At the ML-r2SCAN meta-GGA level, cubic NiGaBi (space group F4̄3m) shows a shear modulus of 23.7 GPa.